Surrogate-model predictions

α-Al2O3 (R-3c), F on O's site next to P on Al's site by ML-estimated HSE -> pairing energy for neutral defects (> 0 is attractive) 2.94 eV